formula  symmetry  system  method  result
Na3Hf3Tl3Ag2F22  P1  at a temperature of 300 K  ML-r2SCAN  isotopically pure lattice thermal conductivity 0.4 W/m·K
ZnAl2GeSb4  I-4  at a temperature of 300 K  ML-r2SCAN+rVV10  isotopically pure lattice thermal conductivity 28 W/m·K
LaNbO4  I4_1/amd  -  ML-r2SCAN  isotopically pure average lattice thermal conductivity at 300 K (r2SCAN, BTE) 7 W/m·K
K2LuInO6  Fm-3m  at 300 K  ML-r2SCAN+U  isotopically pure lattice thermal conductivity 6 W/m·K
SrZn3O4  P-62c  temperature: 300  ML-r2SCAN  isotopically pure average lattice thermal conductivity at 300 K (r2SCAN, BTE) 4 W/m·K
CsI5  Cmcm  at a temperature of 300 K  ML-r2SCAN+rVV10  isotopically pure lattice thermal conductivity 0.28 W/m·K
AgHg2AlS4  I-42m  -  ML-r2SCAN+rVV10  isotopically pure average lattice thermal conductivity at 300 K (r2SCAN, BTE) 0.4 W/m·K
MgBe4Te5  I-4m2  temperature: 300  ML-r2SCAN+rVV10  isotopically pure average lattice thermal conductivity at 300 K (r2SCAN, BTE) 28 W/m·K